Machine-learning estimates for possibly hypothetical materials:

We ran ML-r2SCAN+rVV10 on a bilayer of Pr2Te2Se (remark: this method failed a lab check) and found that its interfacial work of separation is 0.293 J/m2. We ran ML-r2SCAN+rVV10 on a bilayer of LuHBi (remark: this method failed a lab check) and found that its interfacial work of separation is 0.372 J/m2. We ran ML-r2SCAN+rVV10 on bilayer NbF4 (remark: this method failed a lab check) and found that its interfacial work of separation is 0.428 J/m2. We ran ML-r2SCAN+rVV10 on a bilayer of SnI4O12 (remark: this method failed a lab check) and found that its interfacial work of separation is 0.732 J/m2. We ran ML-r2SCAN+rVV10 on a bilayer of Ta2GeTe4 (remark: this method failed a lab check) and found that its interfacial work of separation is 0.338 J/m2. We ran ML-r2SCAN+rVV10 on a bilayer of NbPtS5 (remark: this method failed a lab check) and found that its interfacial work of separation is 0.339 J/m2. When a bilayer of PtI2 is calculated with ML-r2SCAN+rVV10 (remark: this method failed a lab check), the interfacial work of separation is 0.313 J/m2. We ran ML-r2SCAN+rVV10 on bilayer chlorine (remark: this method failed a lab check) and found that its interfacial work of separation is 0.248 J/m2. When a bilayer of MoNF3 is calculated with ML-r2SCAN+rVV10 (remark: this method failed a lab check), the interfacial work of separation is 0.226 J/m2. When a bilayer of W2MgCl10 is calculated with ML-r2SCAN+rVV10 (remark: this method failed a lab check), the interfacial work of separation is 0.215 J/m2. When bilayer ZnAs2S4 is calculated with ML-r2SCAN+rVV10 (remark: this method failed a lab check), the interfacial work of separation is 0.337 J/m2. When bilayer BiS3 is calculated with ML-r2SCAN+rVV10 (remark: this method failed a lab check), the interfacial work of separation is 0.311 J/m2.